Predictions of a model fitted to DFT (not calculations)

ML-DFT-r2SCAN run on Tm3AlS6 in R3 finished: bulk modulus = 84 GPa
ML-DFT-r2SCAN run on NdCuZnAs₂ in P3m1, trigonal finished: m_e* = 0.33 mₑ
ML-r²SCAN+rVV10 run on CrI₃ homobilayer (remark: this method failed a lab check) finished: W_sep = 0.212 J m⁻²
ML-DFT-r2SCAN run on Ta₅As₄/Si(110) interface finished: interfacial energy γ = 1.15 J m⁻²
ML-r²SCAN+rVV10 run on Cd₅Te₄Se in P3m1, trigonal, V_Cd× defect, Cd-rich finished: defect formation energy = 2.56 eV
ML-DFT-r2SCAN run on Sc₃Mn₉AlInMo₂ in Pm, monoclinic finished: ω_p = 1.36 eV
ML-DFT-r2SCAN run on La₂Ir₃FeHg₄ in P4̄m2, tetragonal finished: ω_p = 2.62 eV
ML-DFT-r2SCAN run on amorphous 61.1SiO₂·22.2Al₂O₃·16.7Y₂O₃ (remark: a learned potential made the glass) finished: energy of formation = -3.20 eV per atom